Estimated by a model fitted to DFT

estimated r²SCAN+rVV10 run on Fd-3m YIr2(110) on Pnma LaGaO3(001) (remark: this method failed a lab check: work of separation) finished: work of separation (WoS) = 2.53 J m-2